Rough figures, taken from calculations and perturbed at random

[approximate HSE06] zinc-blende ZnTe, N replacing a Te atom next to a V_Zn vacancy (remark: N_Te–v_Zn(+2) can rearrange into a lower defect; the host may rearrange around N_Te–v_Zn(+2); N_Te–v_Zn(+1) can rearrange into a lower defect; the host may rearrange around N_Te–v_Zn(+1); N_Te–v_Zn can rearrange into a lower defect): +2/+1 ionization level above the VBM = -0.37 eV
[approximate HSE06] monoclinic HfO2 (P21/c), nearest-neighbour pair of the N_O substitutional defect and the Lu-on-Hf substitution (remark: the host may rearrange around Lu_Hf–N_O(+3); the host may rearrange around Lu_Hf–N_O(+2)): E(+3/+2) − E_VBM = 1.09 eV
[approximate HSE06] crystalline InGaZnO4, with Ga and Zn ordered in rows, 1NN complex of W at a site normally held by In with a single Sn atom replacing Ga (remark: Sn_Ga–W_In(+3) can rearrange into a lower defect; Sn_Ga–W_In(+2) can rearrange into a lower defect): thermodynamic +3/+2 level above the valence band = 2.03 eV
[approximate HSE06] θ-Al2O3 (C2/m), vacant Al site immediately neighbouring the O vacancy: location of ε(-2/-3) above the valence band edge = 5.78 eV
[approximate HSE06] alpha-quartz SiO2 (P3221), Mg on Si's site (remark: the host may rearrange around Mg_Si(+1); a lower state of Mg_Si(+1) may be missing; the host may rearrange around Mg_Si(0)): transition level above valence band (+1/0) = 0.97 eV
[approximate HSE06] beta-Si3N4, Al occupying one Si site directly beside O at a site normally held by N (remark: the host may rearrange around Al_Si–O_N(-2)): (0/-2) level measured from the valence band maximum = 4.94 eV
[approximate HSE06] bixbyite In2O3, Ti_In-O_i pair: transition level above valence band (+2/+1) = 0.37 eV
[approximate HSE06] rock-salt MgO, nearest-neighbor pair of a Sc_Mg substitution and N on the O site: +1/0 ionization level above the VBM = 2.11 eV
[approximate HSE06] zinc-blende GaAs, interstitial H atom as a nearest neighbour of a single B atom replacing Ga: thermodynamic +1/0 level above the valence band = 0.18 eV
[approximate HSE06] monoclinic ZrO2 (P21/c), Al at a Zr site next to a Ca_Zr substitution (remark: the host may rearrange around Al_Zr–Ca_Zr(-1)): transition level for -1/-3 relative to the VBM = 1.12 eV
[approximate HSE06] HfSiO4 (I41/amd), Ti on the Hf site next to a vacancy on the O site (remark: some electrons of Ti_Hf–v_O(-3) may be the host's own): transition level above valence band (-2/-3) = 7.18 eV
[approximate HSE06] zinc-blende AlAs (F-43m), O on As's site next to a vacancy of As (remark: the host may rearrange around O_As–v_As(+2); the host may rearrange around O_As–v_As(+1); O_As–v_As can rearrange into a lower defect): energy of the +2/+1 transition above the valence band top = 1.44 eV
[approximate HSE06] 4H-SiC (P63mc), sulfur substituting for carbon beside arsenic in place of one silicon atom: (+2/+1) level measured from the valence band maximum = 1.4 eV
[approximate HSE06] Hf0.5Zr0.5O2 in hafnia's polar orthorhombic form, with Hf and Zr in alternate (001) planes, Sr_Hf substitutional defect directly beside N occupying one O site: E(-1/-3) − E_VBM = 2.35 eV
[approximate HSE06] rhombohedral LaAlO3, Mg at an Al site beside substitutional Ca on the La sublattice (remark: the host may rearrange around Ca_La–Mg_Al(+2); the host may rearrange around Ca_La–Mg_Al(+1)): energy of the +2/+1 transition above the valence band top = -0.18 eV
[approximate HSE06] beta-Ga2O3, complex of a N_O substitution and Si at a Ga site: position of the +2/+1 level above the VBM = 0.4 eV
[approximate HSE06] zinc-blende InP (F-43m), Si on the In sublattice and N substituting for P side by side (remark: at or just beyond a band edge in HSE06): transition level above valence band (+1/0) = 1.55 eV
[approximate HSE06] cubic Sc2O3, nitrogen atom occupying an oxygen site next to a missing scandium atom: ε(-3/-4) referenced to the valence band edge = 3.42 eV
[approximate HSE06] 2H-AlN, nearest-neighbor pair of Hf on the Al site and Ga substituting for Al: transition level above valence band (+1/0) = 4.41 eV
[approximate HSE06] wurtzite GaN, Li on the Ga site: transition level for -1/-2 relative to the VBM = 1.39 eV
[approximate HSE06] cubic Y2O3 (Ia-3), Ge on Y's site next to Si on Y's site (remark: the host may rearrange around Ge_Y–Si_Y(+4)): transition level above valence band (+4/+3) = -0.04 eV
[approximate HSE06] rutile SnO2 (P42/mnm), vacant O site: transition level above valence band (+1/0) = 1.84 eV
[approximate HSE06] tetragonal SrTiO3 (I4/mcm), vacancy on the O site paired with a V_Ti vacancy (remark: sensitive to the host's soft mode; the perfect host can distort, which the reference lacks; the host may rearrange around v_O–v_Ti(+1)): +1/-2 thermodynamic level (from VBM) = 0.8 eV
[approximate HSE06] zinc-blende CdTe, phosphorus at a tellurium site next to a tellurium vacancy (remark: the host may rearrange around P_Te–v_Te(-1)): +1/-1 level, VBM-referenced = 1.09 eV
[approximate HSE06] cubic BN, vacant B site with Si substituting for B as its nearest neighbour: +1/0 thermodynamic level (from VBM) = 1.02 eV
[approximate HSE06] diamond cubic Si (Fd-3m), nearest-neighbour pair of a single Si vacancy and interstitial Li (remark: the atom fills the vacancy): transition level above valence band (-1/-2) = 1.21 eV
[approximate HSE06] bulk 2H-MoS2, complex of N occupying one S site and Ti on the Mo sublattice at nearest-neighbour separation: transition level above valence band (-1/-2) = 1.1 eV
[approximate HSE06] diamond, N at a C site: ε(+1/0) − E_V = 3.6 eV